Estimated by a model fitted to DFT

K migration by the vacancy mechanism in Al2O3 [C2/m] (θ-phase, on Al's site, paired with a vacancy of Al, charge -5) was studied in estimated DFT (r2SCAN), where its migration barrier equals 2.84 eV.
Ga migration by the interstitial mechanism in Si [Fd-3m] (diamond-cubic, charge +3) was studied in surrogate hybrid DFT (HSE06), where its migration barrier equals 0.99 eV.
Within ML-estimated DFT (r2SCAN), As(i) diffusion in SiC [P63mc] (4H, q=+3) is found to have a migration barrier of 2.62 eV.
Ru(i) diffusion in ZrO2 (zirconium oxide) [P42/nmc] (tetragonal, q=+2) was studied in ML-DFT (r2SCAN), where its migration barrier equals 2.81 eV.
Within ML-estimated hybrid DFT (HSE06), C(i) diffusion in ZnTe (zinc telluride) [F-43m] (zinc-blende, q=-2) is found to have a migration barrier of 0.94 eV.
Within estimated DFT (r2SCAN), the Ga–vacancy pair moving on the O sublattice in GeO2 [P3121] (α-quartz, q=+1) is found to have a migration barrier of 3.14 eV.
Within surrogate DFT (r2SCAN), Co(i) diffusion in AlAs (aluminum arsenide) [F-43m] (zinc-blende, q=0) is found to have a migration barrier of 0.43 eV.
Within ML-DFT (r2SCAN), Co migration by the interstitial mechanism in LaAlO3 [R-3c] (rhombohedral, charge +1) is found to have a migration barrier of 2.14 eV.